amorphous aluminum zirconium silicon oxide (Al0.55Zr0.29Si0.16O1.725) / ML-r2SCAN+rVV10 (remark: a learned potential made the glass) / Young's modulus: 130 GPa
Mg2Pd3Ru2O12 (C2/m, #12) / ML-r2SCAN+U / formation energy: -1.22 eV per atom
Ca4Mn3Be4ZnP8 (I4/mmm, #139) / ML-HSEsol (remark: without LO-TO splitting) / highest zone-center phonon frequency: 581 cm⁻¹
Mn6FeRu5 (C2/m, #12), (100) slab / ML-r²SCAN / surface energy: 2.40 J/m²
Al0.9375Ga0.0625Sb/In0.0625Al0.9375As0.0625P0.1875Sb0.75 on InAs(110) / ML-HSE06 + SOC (remark: this method failed a lab check) / hole barrier from the first layer into the second: 0.17 eV
Na2Cu2NpS4 (C2/m) / ML-r2SCAN+rVV10 / mean electron effective mass: 5.5 electron masses
AlGaSb (Al content 12.5%)/InP grown on InAs(001) / ML-HSE06 + SOC (remark: this method failed a lab check) / hole barrier from the first layer into the second: 0.81 eV
La3GeC (Pm-3m, #221), (110) slab / ML-r²SCAN / work function: 2.14 eV
Fd-3m LaRh2(111) grown on Im-3m W(110) / ML-r2SCAN+rVV10 (remark: this method failed a lab check) / work of separation: 3.54 J/m²
VAu2 on InAlP2(110) / ML-r²SCAN / interface energy: 0.68 J/m²
TlZn2AuO4 (R-3m, #166) / ML-r²SCAN / shear modulus: 33.1 GPa
SrCaRu2O6 (Pmc21, #26) / ML-r²SCAN / formation energy: -2.06 eV per atom
Na3NbO(PO4)2 (P21/c, #14) / ML-r²SCAN / hole mass: 17.1 m_e
Lu3TaO7 (C2221), O vacancy, in the growth that favours it most / ML-r2SCAN with HSE06 band edges (remark: further charges may be stable) / formation energy with Fermi level in mid gap: -0.93 eV
ML h-BN supported on NiTe2 / ML-r2SCAN+rVV10 / unrelaxed work of separation: 0.25 J/m²
Na3SrEu2BiSb2 (Amm2, #38) / ML-HSE06 / predicted band gap: 0.99 eV